compound & space group & functional & formation energy [eV/atom] \\
\hline
KRb3Be16Al9B3O36 & P2/c & ML-r2SCAN+U & -3.0 \\
Sr$_4$Mg$_8$Pt$_3$Au & #139 & ML-r2SCAN-L & -0.6 \\